Estimates for ideal, clean interfaces

Cu₃Sn(001)/Pd₇Se₄(110) interface; ML-r2SCAN+rVV10; work of separation 2.1 J/m²
hexagonal Co(10-10)/Sc₃InN(110) interface; ML-r2SCAN+rVV10; work of separation 3 J/m²
I41/amd MoB(001) on I4/m Nb4N5(001); ML-r2SCAN+rVV10; work of separation 3.7 J/m²
Tc(10-10)/MgCl₂(0001) interface; ML-r2SCAN+rVV10 (remark: this method failed a lab check: work of separation); work of separation 0.3 J/m²
ThN(100)/MnIr(112) interface; ML-r2SCAN+rVV10; work of separation 2.8 J/m²
ZrPtGe(101)/Ti₃Al(0001) interface; ML-r2SCAN+rVV10; work of separation 3.9 J/m²
ZrSiO₄(100)/MgAl₂C₂(0001) interface; ML-r2SCAN+rVV10; work of separation 1.3 J/m²
LaGa₂(10-11)/Cu(110) interface; ML-r2SCAN+rVV10; work of separation 2.4 J/m²
TmAu(100)/Ni₃Si(111) interface; ML-r2SCAN+rVV10; work of separation 3.5 J/m²
P63/mmc K3P(0001) on Amm2 BaTiO3(100); ML-r2SCAN+rVV10; work of separation 0.9 J/m²
Ba₂ZrS₄(101)/RbBr(100) interface; ML-r2SCAN+rVV10; work of separation 0.3 J/m²
Dy(0001)/Pt₂Si₃(0001) interface; ML-r2SCAN+rVV10; work of separation 3.6 J/m²